Estimates, from a fitted model

compound | ML-estimated rigidity [GPa]
CrCoNi0.9Au0.1: 88
Cr2B2Ru: 156
B4Ru2Mo: 173
Rh0.98Ru0.02: 146
Mn2.43Fe0.47Ca0.12Al1.98Si3N0.7O11.3: 85
LiNiI3: 9.0
RbWCrH3S8: 8.3
Ti2NO: 139
Zr2GeC: 94
Sn2Os: 64
AlSn0.2B0.8Mo: 121
Ti3Si0.3Sn0.7C2: 121
Zr0.01W0.99C1.007: 299
Sr0.92Sn7.39Sb4.61Pd4: 30.7
Al0.32Ga0.48Ni6.32W0.88: 88
PdCrMg: 43.6
Ho2MnO4 (space group Fd-3m): 59
CeWO5: 46.6
BrGe0.497Mn0.497: 10.3
Ni0.75Co0.25O1.97: 46.1
Hf0.6Nb0.4O: 112
Ga0.336BPb0.504: 44.3
CaSn6: 17.4
ScSn0.05Al7.95Fe4: 80
NbVS: 84
Mg0.99Mn0.01O2H2: 36.9
Mg2Si0.4655Sn0.0245Ge0.5Bi0.01: 45.8
Pr7Mn2Ge4: 30.5
P7Se: 18.1
C2SiZr3 (space group P63/mmc, hexagonal): 123
Sr(HO)2: 19.6
Y3CuGeSe7 (space group P63, hexagonal): 29.3